Learned estimates of DFT results for materials that may not exist (not simulated directly):

Task: estimate the ML-r2SCAN+rVV10 result for the Co4Al11 (101) surface in P-1.
Answer: vacuum work function 4.32 eV

Task: estimate the ML-r2SCAN result for InSbS in C2/m.
Answer: CBM effective mass 0.242 m_e

Task: estimate the ML-r2SCANh result for K2Ta4O11 in R-3c (remark: without LO-TO splitting).
Answer: highest phonon wavenumber at q = 0 (without LO–TO splitting) 935 1/cm

Task: estimate the ML-r2SCAN result for the (112) surface of Cd5OSe4 in I-4m2.
Answer: specific surface energy 0.41 J/m2

Q: What does ML-r2SCAN+rVV10 give for the Lu3SbSe2 (105) surface in Immm?
A: The vacuum work function is 3.05 eV.

Task: estimate the ML-r2SCAN result for the C13H10N4S (100) surface in P1.
Answer: ionization potential 5.09 eV

Task: estimate the ML-r2SCAN on a learned potential's paths result for calcium vacancy (V_Ca) diffusion in Ca4GdO(BO3)3 in Cm (ion charge: 2, path: the easiest).
Answer: migration barrier 0.97 eV

Q: What does ML-r2SCAN give for NaZr2N3 in Cmc21?
A: The valence-band hole effective mass is 1.54 m_e.

Q: What does ML-r2SCAN with HSE06's shift give for amorphous Ge47Te39Se14 (remark: a learned potential made the glass; this method failed a lab check)?
A: The estimated Tauc optical gap is 0.44 eV.

Q: What does ML-r2SCAN+U and HSE06 give for CaY2HfO6 in R3?
A: The total (electronic + ionic) dielectric constant is 13.9.

Q: What does ML-r2SCAN with HSE06 band edges give for the interface between MgIr2 and diamond (111) (remark: this method failed a lab check)?
A: The electron Schottky barrier is 4.23 eV.

Task: estimate the ML-r2SCAN+rVV10 with HSE06 band edges result for N on S's site in Li5GaS4 in P21/m (in the growth that favours it most) (remark: further charges may be stable).
Answer: midgap formation energy 2.29 eV

Task: estimate the ML-r2SCAN result for Y2Ir3PdZn4 in P-4m2.
Answer: bulk modulus B 140 GPa

Task: estimate the ML-r2SCAN+rVV10 result for the NaLiO (10-11) surface in R32.
Answer: ionization potential 3.05 eV

Task: estimate the ML-HSE06+SOC result for the In0.1875Al0.4375Ga0.375As/In0.4375Ga0.5625As0.125P0.875 heterojunction grown on GaAs(001) (remark: this method failed a lab check).
Answer: CBM of In0.4375Ga0.5625As0.125P0.875 relative to In0.1875Al0.4375Ga0.375As -0.10 eV

Q: What does ML-HSE06+SOC give for the Ga0.8125In0.1875Sb/In0.8125Al0.1875As0.75Sb0.25 heterojunction grown on InAs0.1875P0.8125(110) (remark: this method failed a lab check)?
A: The VBM of In0.1875Ga0.8125Sb relative to In0.8125Al0.1875As0.75Sb0.25 is 0.59 eV.

Q: What does ML-r2SCAN+rVV10 give for an Al (111)/W5Si3 (101) stack (remark: this method failed a lab check)?
A: The interfacial work of separation is 3.14 J/m2.

Q: What does ML-r2SCAN+rVV10 give for La2TiO5 (100) [Pnma] covered by BaMg2As2 (0001) [P-3m1], lattice match 3 (remark: this method failed a lab check)?
A: The interfacial work of separation is 1.29 J/m2.

Q: What does an ML model of a dielectric-dependent hybrid+SOC give for the Ca0.5Sr0.5ZrO3/SrHfO3 heterojunction grown on LaScO3(001) (remark: this method failed a lab check)?
A: The VBM of Sr0.5Ca0.5ZrO3 relative to SrHfO3 is -0.02 eV.

Q: What does ML-r2SCAN+rVV10 give for a Pt (111)/Zr-terminated Zr2SnC (0001) stack (remark: this method failed a lab check)?
A: The interfacial work of separation is 5.87 J/m2.

Task: estimate the ML-r2SCAN+rVV10 with HSE06 band edges result for a Pd (111)/brookite-structured TiO2 (110) stack.
Answer: electron Schottky barrier 0.75 eV

Q: What does ML-r2SCAN with HSE06 band edges give for As on Pr's site in PrAsO4 in I41/amd (remark: further charges may be stable; 4f levels left out)?
A: The (+/0) defect level above the top of the valence band is 1.16 eV.

Task: estimate the ML-r2SCAN+rVV10 result for FrAgAu2S2 in C2/m.
Answer: valence-band hole effective mass 0.58 m_e

Q: What does ML-r2SCAN+rVV10 give for Ti9Se2 (010) [Pbam] covered by NaBr (100) [Fm-3m] (remark: this method failed a lab check)?
A: The interfacial work of separation is 0.56 J/m2.

Task: estimate the ML-r2SCAN result for the CaRhIn (10-10) surface in P-62m.
Answer: specific surface energy 1.00 J/m2

Task: estimate the ML-r2SCAN result for the Co2MnIn (001) surface in P4/mmm.
Answer: specific surface energy 1.54 J/m2

Task: estimate the ML-r2SCAN result for Y2In5Ga15N22 in C2/m.
Answer: αV/3 at 300 K 4.6 ×10⁻⁶ K⁻¹

Q: What does ML-r2SCAN give for NaY2Zr2Mo4N13 in P23?
A: The isotopically pure average lattice thermal conductivity at 300 K (r2SCAN, BTE) is 2.86 W/m·K.

Task: estimate the ML-HSE06 result for oxygen-site nitrogen in CaCu2O4 in I41/a (remark: further charges may be stable).
Answer: (+/0) defect level above the top of the valence band 0.88 eV

Task: estimate the ML-r2SCAN+U+rVV10 result for Hf2MoO6 in C2/c.
Answer: rigidity modulus 104 GPa

Task: estimate the ML-r2SCAN+rVV10 result for amorphous P at 2.729 g/cm³ (remark: a learned potential made the glass).
Answer: energy of formation ΔEf 0.27 eV per atom

Q: What does ML-r2SCAN give for Nb-doped W at 900 K?
A: The grain boundary segregation free energy is -0.29 eV.